Estimates for ideal, clean interfaces

cubic HfMo2 (110) on top of tetragonal BaMoO4 (112) by surrogate r2SCAN+rVV10 (remark: this method failed a lab check: work of separation) -> work of separation 1.7 J/m²
tetragonal In (101) on top of cubic ErMg (100) by surrogate r2SCAN+rVV10 -> work of separation 2.3 J/m²
tetragonal Cu2CdGeSe4 (001) on top of rhombohedral CuGaO2 (01-12) by surrogate r2SCAN+rVV10 -> work of separation 0.6 J/m²
hexagonal NbN (10-10) on top of trigonal BaMg2P2 (10-11) by surrogate r2SCAN+rVV10 (remark: this method failed a lab check: work of separation) -> work of separation 0.8 J/m²
Fm-3m Au(100) on P-4m2 AlInAs2(112) [zincblende (110)] by surrogate r2SCAN+rVV10 (remark: this method failed a lab check: work of separation) -> work of separation 1.5 J/m²
tetragonal Ta2Ni (101) on top of tetragonal NbPd3 (101) by surrogate r2SCAN+rVV10 -> work of separation 5.5 J/m²
cubic GaAs (110) on top of hexagonal TlInS2 (10-12) by surrogate r2SCAN+rVV10 -> work of separation 0.7 J/m²
cubic YPd3 (110) on top of orthorhombic SrZrO3 (010) by surrogate r2SCAN+rVV10 (remark: this method failed a lab check: work of separation) -> work of separation 1.8 J/m²
Cmce BaSiN2(010) on R3c BiFeO3(11-20) by surrogate r2SCAN+rVV10 -> work of separation 0.8 J/m²
I4/mmm HfH2(112) on C2/c Ta2O5(100) by surrogate r2SCAN+rVV10 (remark: this method failed a lab check: work of separation) -> work of separation 2 J/m²
P63/mcm Hf5Si3(10-10) on P4/nmm CaHCl(001) by surrogate r2SCAN+rVV10 (remark: this method failed a lab check: work of separation) -> work of separation 0.7 J/m²
orthorhombic BiF3 (010) on top of tetragonal MgF2 (110) by surrogate r2SCAN+rVV10 -> work of separation 0.9 J/m²
cubic V3Sb (110) on top of tetragonal TiAlN2 (110) [rock salt (100)] by surrogate r2SCAN+rVV10 -> work of separation 3.5 J/m²
tetragonal FeNi (001) on top of orthorhombic Ni3B (010) by surrogate r2SCAN+rVV10 -> work of separation 4.9 J/m²
rhombohedral PdCoO2 (0001) on top of trigonal CaMg2As2 (0001) by surrogate r2SCAN+rVV10 (remark: this method failed a lab check: work of separation) -> work of separation 2.6 J/m²
Ca(111) on Li3PO4(110) (lithiophosphate structure) by surrogate r2SCAN+rVV10 (remark: this method failed a lab check: a work of adhesion's change between two substrates) -> work of separation 0.5 J/m²
ZrSi (111) (FeB structure) with a Fe (110) overlayer by surrogate r2SCAN+rVV10 (remark: this method has passed no lab check, and failed one on pairs that react) -> work of separation 3.7 J/m²
Fm-3m Pt(110) on R-3 MgTiO3(01-12) by surrogate r2SCAN+rVV10 (remark: this method failed a lab check: work of separation) -> work of separation 1.7 J/m²
orthorhombic V6Si5 (110) on top of orthorhombic Mg2SiO4 (100) by surrogate r2SCAN+rVV10 (remark: this method failed a lab check: work of separation) -> work of separation 0.8 J/m²
Fm-3m Co2MnGa(100) on P-43m Cu3TaS4(100) by surrogate r2SCAN+rVV10 (remark: this method failed a lab check: work of separation) -> work of separation 1.7 J/m²
P-3m1 BaMg2Bi2(0001) on F-43m ZnTe(111)B by surrogate r2SCAN+rVV10 -> work of separation 0.7 J/m²
cubic PtSn2 (110) on top of cubic Mo (100) by surrogate r2SCAN+rVV10 -> work of separation 3.1 J/m²
hexagonal YbSi2 (11-20) on top of hexagonal Cd (0001) by surrogate r2SCAN+rVV10 -> work of separation 1 J/m²
cubic Pt (110) on top of orthorhombic PbO (100) by surrogate r2SCAN+rVV10 (remark: this method failed a lab check: work of separation) -> work of separation 1.2 J/m²
C2/m Ni3Sn4(100) on Fd-3m ZrW2(100) by surrogate r2SCAN+rVV10 -> work of separation 4.3 J/m²
cubic ScAl3 (110) on top of tetragonal CuAlTe2 (110) by surrogate r2SCAN+rVV10 (remark: this method failed a lab check: work of separation) -> work of separation 1.5 J/m²
cubic Pb (110) on top of cubic MgPd (100) by surrogate r2SCAN+rVV10 -> work of separation 2.3 J/m²
trigonal MgCl2 (0001) on top of orthorhombic AgCuS (001) by surrogate r2SCAN+rVV10 -> work of separation 0.2 J/m²
cubic Cu (111) on top of tetragonal Ba2SnO4 (001) by surrogate r2SCAN+rVV10 (remark: this method failed a lab check: work of separation) -> work of separation 0.7 J/m²
Li-terminated LiAlO2 (101) (γ-LiAlO2 structure) with a Pb (111) overlayer by surrogate r2SCAN+rVV10 (remark: this method failed a lab check: a work of adhesion's change between two substrates) -> work of separation 0.4 J/m²
cubic Nb (110) on top of orthorhombic Ni3B (001) by surrogate r2SCAN+rVV10 -> work of separation 4.7 J/m²
cubic Be2C (111) on top of trigonal CaMg2N2 (0001) by surrogate r2SCAN+rVV10 -> work of separation 0.8 J/m²